Formula, Space group, Method, Enthalpy of formation [eV per atom]
BiRhO₃, "R3c, No. 161", ML-r²SCAN, -1.07
KTh₂P₃, "P3̄m1, No. 164", ML-r²SCAN+rVV10, -1.36
TiReY₃, "Cmcm, No. 63", ML-GGA-PBEsol, 0.04
Er₂Co₂Zn, "Immm, No. 71", ML-r²SCAN, -0.23